{"formula": "hafnium zirconium tin oxide (HfZrSn2O6)", "sg": "Pc, monoclinic", "xc": "ML-r2SCAN+U", "vibrational free energy F_vib at T = 200 K [meV per atom]": 41.8}
{"formula": "Fe2Si", "sg": "P-3m1", "xc": "ML-DFT (r2SCAN)", "vibrational free energy F_vib at T = 200 K [meV per atom]": 43.5}
{"formula": "thallium mercury zinc sulfide (Tl2Hg2ZnS4)", "sg": "C2/c, monoclinic", "xc": "ML-r2SCAN+rVV10", "vibrational free energy F_vib at T = 200 K [meV per atom]": -17.5}
{"formula": "DyCoO3", "sg": "Pnma", "xc": "ML-r2SCAN+U", "vibrational free energy F_vib at T = 200 K [meV per atom]": 61.2}
{"formula": "Nb4V8In3CoAs2", "sg": "I-4m2, tetragonal", "xc": "ML-DFT (r2SCAN)", "vibrational free energy F_vib at T = 200 K [meV per atom]": 16.2}
{"formula": "rubidium silver fluoride (Rb2AgF4)", "sg": "P21/c, monoclinic", "xc": "ML-DFT (r2SCAN)", "vibrational free energy F_vib at T = 200 K [meV per atom]": 4.4}
{"formula": "Nd-Mn-Zn-Au compound NdMnZn5Au6", "sg": "P42/mmc, tetragonal", "xc": "ML-DFT (r2SCAN)", "vibrational free energy F_vib at T = 200 K [meV per atom]": -18.4}
{"formula": "Cd3SbI2Br", "sg": "Pm", "xc": "ML-r2SCAN+rVV10", "vibrational free energy F_vib at T = 200 K [meV per atom]": -34.4}
{"formula": "HfC", "sg": "P-6m2", "xc": "ML-DFT (r2SCAN)", "vibrational free energy F_vib at T = 200 K [meV per atom]": 55.5}
{"formula": "Mg4BeSe4S", "sg": "I-4", "xc": "ML-r2SCAN+rVV10", "vibrational free energy F_vib at T = 200 K [meV per atom]": 23.9}
{"formula": "Ba8Co2Se9O3", "sg": "R-3c, rhombohedral", "xc": "ML-r2SCAN+U", "vibrational free energy F_vib at T = 200 K [meV per atom]": -6.8}
{"formula": "ReTeSe", "sg": "F-43m, cubic", "xc": "ML-DFT (r2SCAN)", "vibrational free energy F_vib at T = 200 K [meV per atom]": 7.9}
{"formula": "Cs4Rb2CuTi2O8", "sg": "P42/mnm, tetragonal", "xc": "ML-DFT (r2SCAN)", "vibrational free energy F_vib at T = 200 K [meV per atom]": 19.5}
{"formula": "potassium calcium zinc telluride (KCaZnTe3)", "sg": "Cmcm, orthorhombic", "xc": "ML-r2SCAN+rVV10", "vibrational free energy F_vib at T = 200 K [meV per atom]": -18.4}
{"formula": "MgCoN4O12", "sg": "C2/c", "xc": "ML-r2SCAN+U", "vibrational free energy F_vib at T = 200 K [meV per atom]": 96.3}
{"formula": "sodium barium vanadium oxide (NaBa3VO6)", "sg": "R-3c, rhombohedral", "xc": "ML-DFT (r2SCAN)", "vibrational free energy F_vib at T = 200 K [meV per atom]": 33.4}
{"formula": "barium manganese niobium oxide (Ba3MnNb2O6)", "sg": "P-3m1, trigonal", "xc": "ML-r2SCAN+U", "vibrational free energy F_vib at T = 200 K [meV per atom]": 30.3}
{"formula": "SiTeS", "sg": "Immm, orthorhombic", "xc": "ML-r2SCAN+rVV10", "vibrational free energy F_vib at T = 200 K [meV per atom]": 16.0}
{"formula": "CaLaAlB2O7", "sg": "Cmm2, orthorhombic", "xc": "ML-DFT (r2SCAN)", "vibrational free energy F_vib at T = 200 K [meV per atom]": 86.4}
{"formula": "Ba9Sr6Mg5Sb10O45", "sg": "Pm", "xc": "ML-DFT (r2SCAN)", "vibrational free energy F_vib at T = 200 K [meV per atom]": 46.4}
{"formula": "Ca2Mg4Fe3Cu3O18", "sg": "Pm, monoclinic", "xc": "ML-r2SCAN+U", "vibrational free energy F_vib at T = 200 K [meV per atom]": 59.7}
{"formula": "Ge3S2Se", "sg": "P3m1, trigonal", "xc": "ML-r2SCAN+rVV10", "vibrational free energy F_vib at T = 200 K [meV per atom]": 0.3}
{"formula": "Mg2VO3", "sg": "P-3m1", "xc": "ML-r2SCAN+U", "vibrational free energy F_vib at T = 200 K [meV per atom]": 66.0}
{"formula": "Na2TeO3", "sg": "P21/c", "xc": "ML-DFT (r2SCAN)", "vibrational free energy F_vib at T = 200 K [meV per atom]": 36.8}